Estimates only: a machine-learned model predicted what each named method would give, and no value below is a calculation or measurement. Some random noise has been added.

At the estimated HSE06 level, the neutral-pair binding energy for Se occupying one N site directly beside the Ag interstitial in cubic BN is 0.7 eV.
Using estimated HSE06, we find that the pair binding strength (energy by which the neutral pair lies below its separate neutral constituents) for a single Mn adatom adjacent to one Pt atom adsorbed on the sheet in monolayer MoTe2 is 1.2 eV.
The estimated HSE06 functional places the binding energy (drop in energy from two distant neutral defects to one neutral pair) for Br on the O sublattice in the first coordination shell of vanadium at an interstitial site in LaAlO3 at 0.2 eV.
If estimated HSE06 is used for rutile TiO2 with interstitial C sitting right next to the H_O substitutional defect, the resulting neutral binding energy (referenced to the two isolated neutral defects, positive if pairing is favoured) is -0.4 eV.
For reference, the estimated HSE06 binding energy for rhombohedral LaAlO3 with Bi substituting for La sitting right next to a single Co atom replacing Al (remark: all defects neutral) is 0.4 eV.
For a single C atom replacing S and an adsorbed S atom on neighbouring sites in monolayer MoS2, the estimated HSE06 binding energy (energy released when two neutral defects form a neutral pair) is about 2.00 eV.
The neutral binding energy (referenced to the two isolated neutral defects, positive if pairing is favoured) that estimated HSE06 assigns to SrTiO3 (I4/mcm) containing one S atom in place of a host O atom and the O_i defect as nearest neighbours is about 1.03 eV.
Checked the estimated HSE06 binding energy (separated minus paired, all defects neutral) for an adsorbed W atom paired with Ga occupying one Mo site at nearest-neighbour distance in monolayer MoS2 and got 2.7 eV.
The short answer is that the estimated HSE06 pair binding strength (energy by which the neutral pair lies below its separate neutral constituents) for one Pd atom in place of a host In atom in the first coordination shell of an interstitial S atom in In2O3 (Ia-3) is about 1.36 eV.
Within estimated HSE06, the pair binding energy for the Ba-on-Ge substitution and P occupying one Ge site on neighbouring sites in GeO2 (P3121) (remark: all defects neutral) comes to 5.0 eV.
Estimated HSE06 | a defect pair in β-Si3N4 with interstitial vanadium next to the V_N defect (remark: all defects neutral) | pair binding energy | 3.29 eV
The estimated HSE06 number for the binding energy (energy released when two neutral defects form a neutral pair) of an interstitial B atom and a vacancy left by a missing Se atom side by side in zinc-blende ZnSe is 3.3 eV.
[estimated HSE06] The binding energy (cost of moving the two defects far apart, all species neutral) for WSe2 (P63/mmc) containing substitutional Cl on the Se site and Na at a site normally held by W as nearest neighbours is 2.23 eV.
For BAs containing a single Au interstitial and one C atom in an interstitial position as nearest neighbours, the defect binding energy (pair and separate parts all uncharged, positive means bound) at the estimated HSE06 level of theory is about 1.5 eV.
Estimated pair binding strength (energy by which the neutral pair lies below its separate neutral constituents) for N occupying one Se site in the first coordination shell of Te on the Se sublattice in bulk 2H-WSe2 (estimated HSE06): 0.6 eV.
Question: For the Fe_In substitutional defect adjacent to a single Zr interstitial in zinc-blende InP, what is the neutral-state binding energy in estimated HSE06? Answer: 1.8 eV.
